Properties predicted by machine learning.

Formula, Theory, Unrelaxed work of separation [J/m²]
monolayer HfSe2 on Zr(10-10), ML-r²SCAN+rVV10, 2.16
monolayer ZrSe2 on Sb(0001), ML-r²SCAN+rVV10, 0.27
1T-TaS2 contact to 1L PdSe2, ML-r²SCAN+rVV10, 0.29
NbSe2 contact to 1L MoSSe (S side down), ML-r²SCAN+rVV10, 0.31
Y(10-10) contact to 1L SnSe, ML-r²SCAN+rVV10, 4.08
In(101) contact to 1L ZrNCl, ML-r²SCAN+rVV10, 0.32
monolayer BiOI on Ag(110), ML-r²SCAN+rVV10, 0.52
monolayer SnSe on Nb2CS2, ML-r²SCAN+rVV10, 0.43
NbS2 contact to 1L HfSe2, ML-r²SCAN+rVV10, 0.27
monolayer PbI2 on Tl(10-10), ML-r²SCAN+rVV10, 0.25
monolayer WSe2 on IrTe2, ML-r²SCAN+rVV10, 0.32
Sb(01-12) contact to 1L MoTe2, ML-r²SCAN+rVV10, 0.37